Crystal, Method, Electron injection barrier [eV]
interface between hafnium(0001) and lead(II) oxide (001), ML-r2SCAN+rVV10 with HSE06 band edges, 0.49